Estimated by a model fitted to DFT

ML-HSE gives Ga on Si's site next to vanadium (V, which isn't a vacancy) on Si's site in 4H-SiC (P63mc) a complex binding energy for (Ga_Si-vanadium_Si)⁻¹ formed from Ga_Si⁻¹ + vanadium_Si⁰ (energy released on pairing) of 0.13 eV.
ML-predicted HSE predicts that As on Hf's site next to Ti on Hf's site in monoclinic HfO2 (P21/c) has a complex binding energy for (As_Hf-Ti_Hf)⁻² formed from As_Hf⁻¹ + Ti_Hf⁻¹ (energy released on pairing) of 0.01 eV.
ML-HSE predicts that a nearest-neighbor F_O–S_O pair in alpha-quartz SiO2 (P3221) has a complex binding energy for neutral defects (energy released on pairing) of 0.53 eV.
ML-HSE gives a nearest-neighbor S_O–H_i pair in α-Al2O3 a complex binding energy for neutral defects (energy released on pairing) of 0.07 eV.
ML-HSE predicts that a nearest-neighbor In_Si–O_Si pair in c-Si has a complex binding energy for EF at the VBM (energy released on pairing) of 2.08 eV.
surrogate HSE predicts that a nearest-neighbor Ba_Ga–O_i pair in wurtzite GaN has a complex binding energy for neutral defects (energy released on pairing) of 0.96 eV.